Estimates, from a fitted model

# ML-estimated shear modulus G [GPa]; ML-estimated formation energy [eV/atom]; ML-estimated bulk modulus [GPa]; ML-estimated thermal expansion coefficient [10⁻⁶/K]
Ba₀.₄Mg₁.₆Si₀.₄₄Sn₀.₅₅Bi₀.₀₁: 34 -0.39 43.0 15.3
Sn₃.₀₄Al₀.₈₈B₀.₀₀₁₆Ti₀.₀₇₈₄: 18 -0.09 55 18.2
CdCuGaSe₃: 23 -0.61 61 8.2
Mn₂CuPd: 53 -0.24 107 14.9
I2O7: 24 -0.14 28.2 28.8
TaPCr₂O₈: 90 -2.62 135 5.1
GeB₂.₇Si₀.₃: 120 -0.06 145 6.2
SrZrSe₃ (strontium zirconium selenide): 29 -1.84 61 14.0